Learned estimates of DFT results for real and hypothetical materials (not simulated directly).

We ran ML-r2SCAN+rVV10 on NdBiAl<sub>2</sub>O<sub>6</sub> (space group No. 12) (remark: 4f levels left out) and found that its predicted VBM–CBM gap is 3.48 eV.

We ran ML-r2SCAN with HSE06 band edges on a zinc self-interstitial in MgZn<sub>2</sub>Se<sub>3</sub> (space group No. 9) (in the growth environment that most promotes this defect) (remark: further charges may be stable) and found that its defect formation energy with E<sub>F</sub> halfway between the VBM and CBM is 1.60 eV.

We ran ML-r2SCAN+rVV10 with HSE06 band edges on 1L MoSSe (S side down)/aluminum(100) (remark: this method failed a lab check) and found that its n-type SBH is 0.39 eV.

We ran ML-hybrid DFT (HSE06) on Y<sub>2</sub>O<sub>2</sub>(CO<sub>3</sub>) (space group No. 40) and found that its predicted VBM–CBM gap is 5.99 eV.

We ran ML-r2SCAN+rVV10 on 2L-AuBr (remark: this method failed a lab check) and found that its separation energy per unit area is 0.255 J m⁻².

When BiCuCr<sub>2</sub>O<sub>8</sub> (space group No. 119) is calculated with ML-r2SCAN+U, the effective mass of a hole (m*<sub>h</sub>) is 4.6 m_0.

When MgIn<sub>2</sub>S<sub>4</sub> (space group No. 164) is calculated with ML-hybrid DFT (HSE06), the predicted VBM–CBM gap is 1.83 eV.

We ran ML-DFT (r2SCAN) on the a-SiO<sub>2</sub>/a-HfO<sub>2</sub> interface with Th–Pb oxide interlayer (cation ratio 75:25) (remark: a learned potential made the glass; this method failed a lab check; the HfO2 is largely crystalline) and found that its ΔVt is -0.498 V.